# Output of a DFT surrogate for known or invented materials (not first-principles results)

We ran ML-r2SCAN with HSE06's shift on amorphous Fe59Sr16Ti15Hf10 oxide (remark: a learned potential made the glass; this method failed a lab check) and found that its estimated Tauc gap is 4.12 eV. When amorphous aluminum boron oxide (Al0.58B0.42O1.5) is calculated with ML-r2SCAN with HSE06's shift (remark: a learned potential made the glass; this method failed a lab check), the estimated Tauc gap is 6.50 eV. When amorphous Sb27Nb10Te63 is calculated with ML-r2SCAN with HSE06's shift (remark: a learned potential made the glass; this method failed a lab check), the estimated Tauc gap is 0.74 eV. We ran ML-r2SCAN with HSE06's shift on amorphous Ge–Si–Sb–Te (4 at.% Ge, 12 at.% Si, 6 at.% Sb and 78 at.% Te) (remark: a learned potential made the glass; this method failed a lab check) and found that its estimated Tauc gap is 0.72 eV.